Values estimated by a neural network for real and hypothetical materials.

Cs3Pr2Bi3P10O3 (I4/mcm), (211) surface / ML-r2SCAN (remark: 4f levels left out) / E_vac − E_VBM: 3.74 eV
rhombohedral scandium(III) telluride (Sc2Te3) (R-3m, #166), (01-15) surface plane / ML-r²SCAN+rVV10 / E_vac − E_VBM: 5.27 eV
orthorhombic magnesium fluoride (MgF2) (Pbca, #61), (010) surface plane / ML-r2SCAN / E_vac − E_VBM: 9.06 eV
monoclinic FeO9Sr3Ta2 (C2/m, #12), (001) surface plane / ML-r2SCAN / E_vac − E_VBM: 2.44 eV
orthorhombic InN4NaZr2 (Cmcm, #63), (001) surface plane / ML-r²SCAN+rVV10 / E_vac − E_VBM: 4.10 eV
triclinic PSSb (P1, #1), (311) surface plane / ML-r2SCAN / E_vac − E_VBM: 5.39 eV
tetragonal ordered NaIn0.5Al0.5Se2 (I-42m, #121), (001) surface plane / ML-r2SCAN / E_vac − E_VBM: 4.32 eV
monoclinic AgCsLa2Se4 (C2/m, #12), (110) surface plane / ML-r²SCAN+rVV10 / E_vac − E_VBM: 4.34 eV